Estimates, from a fitted model

Table. ML-estimated band-gap energy [electron volts].
InSb2H18C6Cl3, 3.41
Pb0.98SeSn0.02, 0.18
S0.6Ti0.4, 0.26
Tl4Ge5Sb8Se24, 1.24
Ag6PS5F, 2.02
Zr0.82Cr0.18S3 [P21/m], 1.35
CuGa0.6In0.4Te2, 1.15
RbSmCdS3, 3.07
La2InTiO6, 2.95
Sm4Ba3Y3Ag3S15, 2.19
orthorhombic LuSeIO3 [No. 62], 3.99
Cs2TaCuS4 [Fddd], 2.92
BeAg2GeS4, 2.89
monoclinic AsPNi [No. 9], 0.48
K0.8Li1.2O2, 2.98
GeFe2O5, 2.40
K0.5Rb0.5NdTe2, 2.17
Nb3InSb2Se7Br10, 1.56
CeSnAsS6, 1.84
Li0.82Ag0.18InSe2, 1.94
Ba1.88As6Ta9O32, 3.59
Cu0.75K0.2Ga0.2In0.8Te2, 1.00
Sb3ClO4, 3.12
K2In3Cu0.9Ag0.1Se6, 1.60
V2.8P0.2As2O9, 1.18
Cs1.3K0.7P3, 1.41
Li3Sb3CF22, 6.46
AlP3Br9N3, 3.50
LaF2.99P0.01, 8.41
Cs2TlCd2I4Br5, 2.85
CrCuTeS, 0.54
Yb2PrNbO7 [Cmcm], 3.73